YAs3 [Cmcm], yttrium vacancy hopping, path: the easiest by ML-r2SCAN+rVV10 on a learned potential's paths → migration energy barrier 1.93 eV
PbBrF [P4/nmm], interstitial H by an ML model of the study of a defect (r2SCAN+rVV10, against HSE06's band edges) (remark: further charges may be stable) → E_f(defect) at E_F = (E_V + E_C)/2 for the most favorable chemical potentials 1.52 eV